TlCoNpS3 in Cmcm was studied in ML-r²SCAN, where its average electron effective mass equals 3.0 m₀.
K2CoO2 in P21/c was studied in ML-r²SCAN, where its average electron effective mass equals 0.84 m₀.
KLaHgTe3 in Cmcm was studied in ML-r²SCAN+rVV10, where its average electron effective mass equals 0.29 m₀.
Y2Ag3RhSe6 in P63 was studied in ML-r²SCAN, where its average electron effective mass equals 0.98 m₀.
C4H3Br3N2 in P-1 was studied in ML-r²SCAN+rVV10, where its average electron effective mass equals 4.0 m₀.
FrBa2MgI7 in C2/m was studied in ML-r²SCAN+rVV10, where its average electron effective mass equals 0.64 m₀.
Within ML-r²SCAN+rVV10, HfWMoO8 in P3m1 is found to have an average electron effective mass of 1.41 m₀.
GeAs8C3O24 in Fmm2 was studied in ML-r²SCAN, where its average electron effective mass equals 0.77 m₀.
Li3Ca3SbAs2 in P21/m was studied in ML-r²SCAN+rVV10, where its average electron effective mass equals 0.50 m₀.
Within ML-HSE06 with spin-orbit coupling where it matters, over all directions, AcAlSb2 in P63mc is found to have an average electron effective mass of 0.265 m₀.
Within ML-r²SCAN, Na3Dy3(BO3)4 in P63mc is found to have an average electron effective mass of 0.63 m₀.
Ga2Si2O7 in P21/c was studied in ML-r²SCAN, where its average electron effective mass equals 0.42 m₀.
Within ML-r²SCAN, Li3YCr3AgS8 in P21/c is found to have an average electron effective mass of 2.42 m₀.
Within ML-r²SCAN+U, barium gallate in P21/m is found to have an average electron effective mass of 0.37 m₀.
Within ML-r²SCAN+rVV10, Bi2O2ICl in Pmma is found to have an average electron effective mass of 0.35 m₀.
O15H11ClTa4 in P-1 was studied in ML-r²SCAN+rVV10, where its average electron effective mass equals 4.0 m₀.